Estimated by a model fitted to DFT

surrogate r2SCAN+rVV10 gives tetragonal Ni2B(101)/rhombohedral RbLuO2(10-14) (remark: this method failed a lab check: work of separation) an interfacial work of separation of 1.25 J/m².
surrogate r2SCAN+rVV10 predicts that orthorhombic IrSi(011)/orthorhombic Ge2ON2(110) (remark: this method failed a lab check: work of separation) has an interfacial work of separation of 2.46 J/m².